Estimates, from a fitted model

ML-estimated band gap [eV]
Ca3Mo0.2W0.8O6 | 3.36
BaZnSnSe4 | 2.28
SiPt2O3F2 | 2.15
Al0.64In0.13Ga0.23Co0.04N0.96 | 3.73
BaTa2V2SiO13 | 2.59
GdInAs2O8 | 4.23
Nd2ZnPbS5 | 2.03
B0.7P0.3 | 2.63